Estimated by a model fitted to DFT

| Crystal | Symmetry | System | Method | Result |
|---|---|---|---|---|
| InGaZnO4 | P2/m | N on O's site next to Zn on O's site, an ordered alloy | estimated HSE06 | E_b (positive = bound) for N_O^0 + Zn_O^3+ → (N_O-Zn_O)^3+ 1.83 eV |
| α-Al2O3 | No. 167 | complex of an Al-site vacancy and As replacing O (V_Al–As_O) | ML-estimated HSE06 | E_b (positive = bound) for As_O^2+ + V_Al^- → (As_O-V_Al)^+ 6.47 eV |
| bixbyite In2O3 | Ia-3 | Al on In's site next to interstitial Be | ML-HSE06 | E_b (positive = bound) for Al_In^0 + Be_i^2+ → (Al_In-Be_i)^2+ 0.43 eV |
| monoclinic Ga2O3 | - | complex of interstitial Be and C replacing O (Be_i–C_O) | ML-HSE06 | E_b (positive = bound) for C_O^0 + Be_i^2+ → (C_O-Be_i)^2+ 0.23 eV |
| rutile GeO2 | No. 136 | complex of Si replacing O and Mg replacing Ge (Si_O–Mg_Ge) | surrogate HSE06 | E_b (positive = bound) for neutral pair from neutral constituents 4.37 eV |
| monoclinic HfO2 | - | complex of S replacing O and B replacing Hf (S_O–B_Hf) | ML-predicted HSE06 | E_b (positive = bound) for B_Hf^- + S_O^4+ → (B_Hf-S_O)^3+ 4.79 eV |
| Si2N2O | No. 36 | complex of an O-on-N antisite defect and Hf replacing Si (O_N–Hf_Si) | estimated HSE06 | E_b (positive = bound) for Hf_Si^0 + O_N^- → (Hf_Si-O_N)^- 1.36 eV |
| zinc blende SiGe | No. 216 | complex of interstitial Ni and Br replacing Si (Ni_i–Br_Si), modeled as an ordered alloy | ML-estimated HSE06 | E_b (positive = bound) for Br_Si^0 + Ni_i^0 → (Br_Si-Ni_i)^0 0.43 eV |